Surrogate-model predictions

Fm-3m Au(100) on Fd-3m LaRu2(111)
functional: ML-r²SCAN+rVV10
separation work: 2.77 J/m²

P63/mmc AuSn(10-11) on Pnma TiB(210)
functional: ML-r²SCAN+rVV10
separation work: 2.63 J/m²

film of PdCoO2 (0001) (R-3m) on tantalum nitride (10-11) (P-6m2)
functional: ML-r²SCAN+rVV10
separation work: 5.56 J/m²

film of Ti2Se (010) (Pnnm) on chromium germanium telluride (0001) (R-3)
functional: ML-r²SCAN+rVV10
remark: this method failed a lab check: work of separation
separation work: 1.36 J/m²